Estimated by a model fitted to DFT

4H-SiC in P63mc, hexagonal, manganese interstitial paired with a substitutional sulfur impurity at the carbon site (Mn_{i}–S_{C}) by ML-HSE06 -> pairing energy (positive means attraction) for neutral defects 0.86 eV